Rough figures, taken from calculations and perturbed at random

GaAs [F-43m], interstitial La atom carrying total charge +3, zinc-blende
functional: approximate HSE06
activation energy for migration (in all three dimensions): 1.26 eV